Output of a DFT surrogate for possibly hypothetical materials (not first-principles results)

amorphous B57Si34Li9 oxide
functional: ML-r2SCAN+rVV10
remark: a learned potential made the glass
Young's modulus E: 39 GPa

melt-quenched amorphous Sn0.59Si0.41O2
functional: ML-r2SCAN+rVV10
remark: a learned potential made the glass
Young's modulus E: 86 GPa

amorphous Ta54Al46 oxide
functional: ML-r2SCAN+rVV10
remark: a learned potential made the glass
Young's modulus E: 107 GPa

amorphous In49Zn29Ga13Ge9 oxide
functional: ML-r2SCAN+rVV10
remark: a learned potential made the glass
Young's modulus E: 101 GPa

melt-quenched amorphous Si0.65Y0.25Ca0.1OxNy (N/(N+O) = 0.47)
functional: ML-r2SCAN+rVV10
remark: a learned potential made the glass
Young's modulus E: 128 GPa

amorphous Zr50Si30P20
functional: ML-r2SCAN
remark: a learned potential made the glass; the modulus is about 15% above a fully relaxed glass's
Young's modulus E: 140 GPa

melt-quenched amorphous Ta0.63B0.27P0.1O2.23
functional: ML-r2SCAN+rVV10
remark: a learned potential made the glass
Young's modulus E: 75 GPa

amorphous Sb25As22Ge26Se27
functional: ML-r2SCAN+rVV10
remark: a learned potential made the glass
Young's modulus E: 32 GPa

melt-quenched amorphous Al0.42La0.36Mg0.22O1.39
functional: ML-r2SCAN+rVV10
remark: a learned potential made the glass
Young's modulus E: 100 GPa

a-Fe57Hf34Si9
functional: ML-r2SCAN
remark: a learned potential made the glass; the modulus is about 15% above a fully relaxed glass's
Young's modulus E: 124 GPa

amorphous Si50B25Zn25 oxide
functional: ML-r2SCAN+rVV10
remark: a learned potential made the glass
Young's modulus E: 53 GPa

melt-quenched amorphous Ge18Se45W37
functional: ML-r2SCAN+rVV10
remark: a learned potential made the glass
Young's modulus E: 60 GPa

melt-quenched amorphous As14S74Sb12
functional: ML-r2SCAN+rVV10
remark: a learned potential made the glass
Young's modulus E: 14 GPa

melt-quenched amorphous P0.69Zn0.31O2.035
functional: ML-r2SCAN+rVV10
remark: a learned potential made the glass
Young's modulus E: 52 GPa

amorphous In60Zn24Si16 oxide
functional: ML-r2SCAN+rVV10
remark: a learned potential made the glass
Young's modulus E: 98 GPa

amorphous Ni65Bi35 oxide
functional: ML-r2SCAN+rVV10
remark: a learned potential made the glass
Young's modulus E: 64 GPa

melt-quenched amorphous Si0.75B0.25OxNy (N/(N+O) = 0.74)
functional: ML-r2SCAN+rVV10
remark: a learned potential made the glass
Young's modulus E: 194 GPa

melt-quenched amorphous Nb0.4Pb0.28Ba0.17Si0.15O1.75
functional: ML-r2SCAN+rVV10
remark: a learned potential made the glass
Young's modulus E: 46 GPa

melt-quenched amorphous Ga66O7Si27 (mass density 2.287 g cm⁻³)
functional: ML-r2SCAN+rVV10
remark: a learned potential made the glass
Young's modulus E: 96 GPa

a-Fe36Nb22Si6Zr36
functional: ML-r2SCAN
remark: a learned potential made the glass; the modulus is about 15% above a fully relaxed glass's
Young's modulus E: 96 GPa

melt-quenched amorphous Mg0.52Ta0.48O1.72
functional: ML-r2SCAN+rVV10
remark: a learned potential made the glass
Young's modulus E: 113 GPa

melt-quenched amorphous C–H (95 at.% C and 5 at.% H, mass density 3.156 g cm⁻³)
functional: ML-r2SCAN+rVV10
remark: a learned potential made the glass
Young's modulus E: 710 GPa

melt-quenched amorphous Ta0.55Hf0.25La0.13Bi0.07O2.175
functional: ML-r2SCAN+rVV10
remark: a learned potential made the glass
Young's modulus E: 98 GPa

melt-quenched amorphous S29Si9Te62
functional: ML-r2SCAN+rVV10
remark: a learned potential made the glass
Young's modulus E: 18 GPa

amorphous Fe78Sr16Ti6
functional: ML-r2SCAN
remark: a learned potential made the glass; the modulus is about 15% above a fully relaxed glass's
Young's modulus E: 69 GPa

melt-quenched amorphous Si0.58Al0.42OxNy (N/(N+O) = 0.06)
functional: ML-r2SCAN+rVV10
remark: a learned potential made the glass
Young's modulus E: 97 GPa

melt-quenched amorphous Zr0.56W0.44O2.44
functional: ML-r2SCAN+rVV10
remark: a learned potential made the glass
Young's modulus E: 72 GPa

a-Co42Fe31P11Si16
functional: ML-r2SCAN
remark: a learned potential made the glass; the modulus is about 15% above a fully relaxed glass's
Young's modulus E: 169 GPa

melt-quenched amorphous Sn0.41Mg0.35Zr0.18Zn0.06O1.59
functional: ML-r2SCAN+rVV10
remark: a learned potential made the glass
Young's modulus E: 129 GPa

melt-quenched amorphous As14Ge23Si21Te42
functional: ML-r2SCAN+rVV10
remark: a learned potential made the glass
Young's modulus E: 29 GPa

amorphous W47P34H19 at 2.183 g/cm³
functional: ML-r2SCAN+rVV10
remark: a learned potential made the glass
Young's modulus E: 168 GPa

melt-quenched amorphous Ti0.59Zr0.37Sr0.04O1.96
functional: ML-r2SCAN+rVV10
remark: a learned potential made the glass
Young's modulus E: 125 GPa